A fitted model's guesses for possibly hypothetical materials (not calculations):

With ML-r²SCANh, we obtain for Cs3ClO5 in P4/nmm an estimated energy gap including spin-orbit interaction of 4.21 eV.
Calculations on Ba2HfTe4 in I4/mmm with ML-r²SCAN+rVV10 yield a Debye temp. (from avg. phonon frequency) of 164 K.